Estimated by a model fitted to DFT

Q: What does ML-estimated HSE06 give for Mn on In's site next to P on O's site in InGaZnO4 in P2/m (an ordered alloy)?
A: The binding energy, neutral complex from neutral partners is 0.52 eV.

Q: What does ML-predicted HSE06 give for the nearest-neighbour configuration of the Sc-on-C substitution and interstitial Si in 4H-SiC?
A: The stabilization energy of the pair in Sc_C(-1) + Si_i(+2) → Sc_C–Si_i(+1) is 2.3 eV.

Task: estimate the ML-predicted HSE06 result for the nearest-neighbour pair of substitutional Ga on the Ge site and one Co atom in an interstitial position in Ge-I.
Answer: binding energy of the 0 complex 0.42 eV

Q: What does estimated HSE06 give for one B atom in place of a host Si atom with a single C atom replacing Si as its nearest neighbour in β-Si3N4?
A: The binding energy (positive if they attract) (between neutral defects) is 0.92 eV.

Q: What does surrogate HSE06 give for a nearest-neighbor pair of a Mn interstitial and a Cl_i interstitial in beta-Ga2O3?
A: The binding energy, neutral complex from neutral partners is 0.89 eV.

Q: What does estimated HSE06 give for a single Mg atom replacing Hf immediately neighbouring interstitial O in monoclinic HfO2?
A: The fixed-charge binding energy for Mg_Hf(-2) + O_i(-2) → Mg_Hf–O_i(-4) is -0.52 eV.

Q: What does surrogate HSE06 give for Ta on Sn's site next to W on Sn's site in tetragonal rutile SnO2?
A: The pair binding energy at total charge +2 is -0.23 eV.

Q: What does ML-HSE06 give for the nearest-neighbour pair of Ge on the Al sublattice and one C atom in an interstitial position in alpha-Al2O3 in R-3c?
A: The binding energy associated with Ge_Al(-1) + C_i(-2) → Ge_Al–C_i(-3) is 0.64 eV.

Task: estimate the surrogate HSE06 result for the Hf-on-Al substitution next to one Ag atom in place of a host Al atom in wurtzite AlN in P63mc.
Answer: neutral binding energy 4.5 eV

Q: What does ML-estimated HSE06 give for a Lu atom occupying a C site next to Te substituting for C in diamond?
A: The binding energy (Fermi level at mid-gap) is 3.8 eV.

Q: What does estimated HSE06 give for B on Si's site next to Ga on Si's site in Si-I?
A: The binding energy with pair and constituents neutral is 0.2 eV.

Task: estimate the estimated HSE06 result for a nearest-neighbor pair of a F_i interstitial and a Cu_Ga substitution in wurtzite GaN in P63mc.
Answer: complex binding energy for total charge +1 0.76 eV

Q: What does ML-predicted HSE06 give for a nearest-neighbor pair of a potassium interstitial and arsenic substituting for copper in Cu2O in Pn-3m?
A: The binding energy (positive if they attract) (between neutral defects) is 0.24 eV.

Task: estimate the ML-predicted HSE06 result for the Mo_Y-W_Y complex in bixbyite Y2O3.
Answer: binding energy of the complex formed via Mo_Y(+1) + W_Y(+2) → Mo_Y–W_Y(+3) 0 eV

Q: What does ML-estimated HSE06 give for the 1NN complex of a single Li interstitial with the V_Ga defect in zinc-blende GaP in F-43m?
A: The binding energy (positive if they attract) (v_Ga(-3) + Li_i(+1) → v_Ga–Li_i(-2)) is 2.08 eV.

Q: What does ML-HSE06 give for a nearest-neighbor pair of In substituting for Ga and substitutional As on the Ga sublattice in cubic GaAs?
A: The binding energy (positive if they attract) (As_Ga(+2) + In_Ga(0) → As_Ga–In_Ga(+2)) is 0.01 eV.

Q: What does estimated HSE06 give for Zr on La's site next to interstitial Cl in A-type La2O3?
A: The binding energy of the neutral pair is 2.85 eV.

Q: What does ML-predicted HSE06 give for a complex of the Sr_Zr substitutional defect and Sr on the Hf sublattice at nearest-neighbour separation in HfZrO4 in Pc (an ordered alloy)?
A: The binding energy (positive if they attract) (Sr_Hf(-2) + Sr_Zr(-2) → Sr_Hf–Sr_Zr(-4)) is -0.51 eV.

Q: What does ML-HSE06 give for the Cd_In-Sr_In pair in zinc-blende InP?
A: The binding energy (positive if they attract) (Fermi level at the valence band's top) is 0.44 eV.

Task: estimate the ML-HSE06 result for the As_Te-Zr_Cd pair in zinc-blende CdTe.
Answer: binding energy with the Fermi level at the valence band's top 0.51 eV

Q: What does ML-HSE06 give for the nearest-neighbour pair of Cl at a site normally held by Se and Al at a site normally held by W in 2H-WSe2 in P63/mmc?
A: The Fermi-level-dependent binding energy at mid-gap is 1.64 eV.

Q: What does estimated HSE06 give for the Ga_B substitutional defect paired with Zn substituting for B at nearest-neighbour distance in cubic BN?
A: The pair binding energy at total charge -1 is -0.28 eV.

Q: What does ML-estimated HSE06 give for the first-neighbour pair formed by C at an interstitial site and an interstitial H atom in rhombohedral LaAlO3 in R-3c?
A: The defect-pair binding energy for C_i(+1) + H_i(+1) → C_i–H_i(+2) is 0.24 eV.

Q: What does estimated HSE06 give for a Nb_Zn substitution next to a F interstitial in zincite (ZnO)?
A: The binding energy (positive if they attract) (Nb_Zn(+3) + F_i(-1) → Nb_Zn–F_i(+2)) is 1.59 eV.